Approximate values: calculated results with some random noise added.

Modelling a CH/CaFI van der Waals heterostructure (remark: this method failed a lab check: barrier for holes) with approximate r2SCAN+rVV10 with HSE06 band edges, one finds that the hole barrier from the lower sheet into the upper is -1.73 eV.
In the case of a SrFI/Bi₂Te₃ van der Waals heterostructure (remark: this method failed a lab check: barrier for holes), the hole barrier from the lower sheet into the upper from approximate r2SCAN+rVV10 with HSE06 band edges is 1.58 eV.
The predicted hole barrier from the lower sheet into the upper for a GaS/SnSe₂ van der Waals heterostructure (remark: this method failed a lab check: barrier for holes), using approximate r2SCAN+rVV10 with HSE06 band edges, is about 0.1 eV.
With approximate r2SCAN+rVV10 with HSE06 band edges, the hole barrier from the lower sheet into the upper for an YOBr/BN van der Waals heterostructure (remark: this method failed a lab check: barrier for holes) is 1.72 eV.
The approximate r2SCAN+rVV10 with HSE06 band edges functional places the hole barrier from the lower sheet into the upper for an In2Se3-tet/Bi₂Se₃ van der Waals heterostructure (remark: unreliable, as it has next to no gap; this method failed a lab check: barrier for holes) at about -0.44 eV.
If you need the hole barrier from the lower sheet into the upper for a WTe₂/PtSSe van der Waals heterostructure (remark: this method failed a lab check: barrier for holes), approximate r2SCAN+rVV10 with HSE06 band edges gives about -0.94 eV.
In this work, the hole barrier from the lower sheet into the upper for a Ca(OH)₂/SnS van der Waals heterostructure (remark: this method failed a lab check: barrier for holes) at the approximate r2SCAN+rVV10 with HSE06 band edges level is 1.15 eV.
System: a BiClTe/HfNCl van der Waals heterostructure (remark: this method failed a lab check: barrier for holes); functional: approximate r2SCAN+rVV10 with HSE06 band edges; hole barrier from the lower sheet into the upper: about -1.88 eV.
The short answer is that the approximate r2SCAN+rVV10 with HSE06 band edges hole barrier from the lower sheet into the upper for a MoTe₂/phosphorene van der Waals heterostructure (remark: this method failed a lab check: barrier for holes) is 0.17 eV.
Note on a MoSSe/WS₂ van der Waals heterostructure (remark: this method failed a lab check: barrier for holes): hole barrier from the lower sheet into the upper with approximate r2SCAN+rVV10 with HSE06 band edges is about -0.55 eV.
In approximate r2SCAN+rVV10 with HSE06 band edges, the hole barrier from the lower sheet into the upper associated with a PtSTe/Mo₀.₅W₀.₅Se₂ van der Waals heterostructure (remark: this method failed a lab check: barrier for holes) is -0.41 eV.
In approximate r2SCAN+rVV10 with HSE06 band edges, the hole barrier from the lower sheet into the upper associated with a BiOBr/Bi₂Se₃ van der Waals heterostructure (remark: this method failed a lab check: barrier for holes) is about 1.47 eV.
For the hole barrier from the lower sheet into the upper for InOBr on GaS (remark: this method failed a lab check: barrier for holes), the approximate r2SCAN+rVV10 with HSE06 band edges value is about 1.00 eV.
In this work, the hole barrier from the lower sheet into the upper for a GaS/PbFI van der Waals heterostructure (remark: this method failed a lab check: barrier for holes) at the approximate r2SCAN+rVV10 with HSE06 band edges level is about -0.23 eV.
For the hole barrier from the lower sheet into the upper for a MoSSe/ZrSe₂ van der Waals heterostructure (remark: this method failed a lab check: barrier for holes), the approximate r2SCAN+rVV10 with HSE06 band edges value is about -0.61 eV.
Next is a BiBrTe/MoS₂ van der Waals heterostructure (remark: this method failed a lab check: barrier for holes), where approximate r2SCAN+rVV10 with HSE06 band edges puts the hole barrier from the lower sheet into the upper at -0.26 eV.
Evaluating the hole barrier from the lower sheet into the upper for a MoTeS/WTeSe van der Waals heterostructure (remark: this method failed a lab check: barrier for holes) with approximate r2SCAN+rVV10 with HSE06 band edges gives 0.55 eV.
